Predictions of a model fitted to DFT for known or invented materials (not simulated directly).

film of YNi2(100) on TiO2(101) (I41/amd) by ML-r2SCAN+rVV10 with HSE06 band edges (remark: this method failed a lab check) → electron barrier 0.06 eV